Calculated results with some random noise added

Within approximate HSE06, a vacancy–vacancy defect pair (v_Mo–v_Mo) in 2H-MoS2 (P63/mmc) (remark: v_Mo–v_Mo(-1) can rearrange into a lower defect; v_Mo–v_Mo can rearrange into a lower defect; the host may rearrange around v_Mo–v_Mo(-1)) is found to have a (−/2−) charge transition level above the VBM of 0.71 eV.

A strontium–germanium defect pair (Sr_Zr–Ge_Zr) in monoclinic O2Zr (P21/c) was studied in approximate HSE06 (remark: the host may rearrange around Ge_Zr–Sr_Zr(+1); a lower state of Ge_Zr–Sr_Zr(+1) may be missing; the host may rearrange around Ge_Zr–Sr_Zr(0)), where its (+/0) charge transition level above the VBM equals 0.55 eV.

An oxygen–silicon defect pair (O_i–Si_Hf) in polar orthorhombic HfO2 (Pca21) was studied in approximate HSE06, where its (+/0) charge transition level above the VBM equals 1.42 eV.

Within approximate HSE06, a zinc–aluminum defect pair (Zn_In–Al_In) in bixbyite In2O3 (remark: the host may rearrange around Al_In–Zn_In(+1)) is found to have a (+/0) charge transition level above the VBM of 0.76 eV.

Within approximate HSE06, an oxygen–oxygen defect pair (O_As–O_As) in zincblende AlAs (F-43m) (remark: the host may rearrange around O_As–O_As(0); the host may rearrange around O_As–O_As(-2)) is found to have a (0/2−) charge transition level above the VBM of 2.06 eV.

Within approximate HSE06, a titanium–nitrogen defect pair (Ti_Si–N_C) in 4H-CSi is found to have a (+/0) charge transition level above the VBM of 2.24 eV.

Within approximate HSE06, a hydrogen–vacancy defect pair (H_i–v_Si) in zircon (O4SiZr) (remark: the host may rearrange around v_Si–H_i(0)) is found to have a (0/3−) charge transition level above the VBM of 2.85 eV.

Within approximate HSE06, a vacancy–nitrogen defect pair (v_C–N_C) in diamond (C) is found to have a (+/0) charge transition level above the VBM of 0.58 eV.